According to ML-r2SCAN+rVV10, tetragonal lead titanate (100) on top of tetragonal Si3Ge (110) [diamond structure (100)] has an interfacial dipole shift of -0.9 eV. According to ML-r2SCAN+rVV10, Fd-3m ZnAl2O4(100) on Fd-3m Ge(100) has an interfacial dipole shift of 1.1 eV.